Neither calculated nor measured, every value below is a machine-learned model's estimate of what the named method would find. Some random noise has been added.

Estimated relaxed work of adhesion for the W(110)/tugarinovite-type WO2(111) stack with Mn at 7.3 atoms per nm² between the layers (remark: this method has passed no lab check, and failed one on pairs that react) (ML-estimated r2SCAN+rVV10): about 2.9 J/m².
Checked the ML-estimated r2SCAN+rVV10 relaxed work of adhesion for Ru(0001) in contact with β-silicon nitride-type Si3N4(10-10) across an interface containing O at a dose of 3.4e14 cm^-2 (remark: this method failed its lab check) and got 1.7 J/m2.
For the nearest-neighbour configuration of one F atom in an interstitial position and a single Sn atom replacing Ge in germanium, the ML-estimated HSE06 neutral-state binding energy is 0.9 eV.
Modelling an interstitial Ta atom and Pt at a site normally held by Si in adjacent positions in the Si2N2O (Cmc21) lattice with ML-estimated HSE06, one finds that the pair binding energy (energy of the isolated neutral defects minus that of the neutral pair) is about 9.0 eV.
The ML-estimated r2SCAN data give the segregation energy (final minus initial energy as the dopant leaves the semiconductor interior for the best interface site) for Bi occupying one Ge site sitting between the Ir2Si film and the Ge(001) surface (remark: an idealized interface) as -1.4 eV.
For the interface between Pd(001) and W-ended CuAl2-type W2B(001) containing an amount of C equivalent to 2/3 ML (remark: not checked against measurements), ML-estimated r2SCAN gives the relaxed interfacial work of separation as about 3.2 J/m2.
When a complex of a single Ru interstitial and Sn occupying one Ge site at nearest-neighbour separation in germanium is treated with ML-estimated HSE06, the neutral-pair binding energy is 0.6 eV.
For Cr(110) on NaF(001) (rock salt structure) with B impurities at 9.6e14 cm⁻² trapped beneath the film (remark: not checked against measurements), we find the ML-estimated r2SCAN separation energy per unit area (after relaxation, impurity kept on the side that minimizes the energy) to be about 0.7 J/m².
The ML-estimated r2SCAN+rVV10 result for the interfacial work of separation (both surfaces relaxed, impurity retained by the one that binds it more strongly) of TiN(110) (rock salt structure) coated with Mo(110), with an amount of F equivalent to 1/4 ML at the boundary (remark: this method has passed no lab check, and failed one on pairs that react) is 1.84 J/m2.
System: rutile-type IrO2(100) covered first with C at a dose of 9.9e14 cm^-2 and then with Ag(111) (remark: this method has passed no lab check, and failed one on pairs that react); functional: ML-estimated r2SCAN+rVV10; separation energy per unit area (after relaxation, impurity kept on the side that minimizes the energy): 0.5 J/m².
The ML-estimated HSE06 number for the interstitial-to-cluster binding energy of Cu at an interstitial site added to a cluster of one In substituted next to a vacancy in germanium (remark: all defects neutral) is about 2.8 eV.
In this work, the best-site segregation energy (interface minus semiconductor interior) for one Nb atom in an interstitial position located at the Si(110)/Mo3Si (A15) boundary (remark: an idealized interface) at the ML-estimated r2SCAN level is -2.3 eV.
The short answer is that the ML-estimated r2SCAN work of separation after relaxation for the Mo(110)/Hf-ended orthorhombic perovskite-type SrHfO3(101) boundary decorated with C at a coverage of 0.89 ML (remark: not checked against measurements) is 0.54 J/m2.
